Estimates from a network trained on simulations (not calculations).

We ran ML-r2SCAN meta-GGA on a Zr₂Ga contact on ZnO (101̄0) and found that its interface energy is -3.55 J/m2.
We ran ML-r2SCAN meta-GGA on a TaNi₂ contact on AlAs (001) and found that its interface energy is 1.15 J/m2.
We ran ML-r2SCAN meta-GGA on an YGe contact on AlP (110) and found that its interface energy is -0.14 J/m2.
When AgZn on Si(111), with segregated Ge is calculated with ML-r2SCAN meta-GGA, the interface energy is 0.72 J/m2.
When YIr on AlAs(001) is calculated with ML-r2SCAN meta-GGA, the interface energy is 0.01 J/m2.
We ran ML-r2SCAN meta-GGA on YAg on β-Ga2O3(-201) and found that its interface energy is -5.28 J/m2.
When a Ta₂Ni contact on CdSe (0001̄) is calculated with ML-r2SCAN meta-GGA, the interface energy is 0.51 J/m2.
We ran ML-r2SCAN meta-GGA on a HfPt₃ contact on CdZnTe₂ (001) and found that its interface energy is 1.24 J/m2.
When a W₅Si₃ contact on ZnO (0001) is calculated with ML-r2SCAN meta-GGA, the interface energy is 0.57 J/m2.
We ran ML-r2SCAN meta-GGA on a V₃Ge contact on CdSe (101̄0) and found that its interface energy is 0.83 J/m2.
When CoSi2 on AlP(001) is calculated with ML-r2SCAN meta-GGA, the interface energy is 1.51 J/m2.
When a Nb₄N₅ contact on InGaAs₂ (001) is calculated with ML-r2SCAN meta-GGA, the interface energy is 1.56 J/m2.
We ran ML-r2SCAN meta-GGA on a TaRu contact on Si (110), with interfacial Se and found that its interface energy is 0.00 J/m2.
When a Co₂Si contact on SiGe (100) is calculated with ML-r2SCAN meta-GGA, the interface energy is 1.08 J/m2.
When a PdIn contact on ZnO (0001) is calculated with ML-r2SCAN meta-GGA, the interface energy is 1.15 J/m2.
When a Ca contact on ZnS (001) is calculated with ML-r2SCAN meta-GGA, the interface energy is -4.89 J/m2.
We ran ML-r2SCAN meta-GGA on an Au₂Ga contact on AlN (101̄0) and found that its interface energy is 1.38 J/m2.
When an ErZn₁₂ contact on SiGe (100) is calculated with ML-r2SCAN meta-GGA, the interface energy is 0.84 J/m2.
When a Dy contact on c-BN (001) is calculated with ML-r2SCAN meta-GGA, the interface energy is 0.88 J/m2.
We ran ML-r2SCAN meta-GGA on a ScIn₃ contact on AlN (0001) and found that its interface energy is 1.41 J/m2.
We ran ML-r2SCAN meta-GGA on a LaC₂ contact on 4H-SiC (0001̄) and found that its interface energy is 1.79 J/m2.
When a NiSb contact on AlGaN₂ (101̄0) is calculated with ML-r2SCAN meta-GGA, the interface energy is 2.00 J/m2.
We ran ML-r2SCAN meta-GGA on an Au₃In contact on In₂AsP (110) and found that its interface energy is 0.38 J/m2.
When PdPb2 on O-terminated diamond(110) is calculated with ML-r2SCAN meta-GGA, the interface energy is 1.71 J/m2.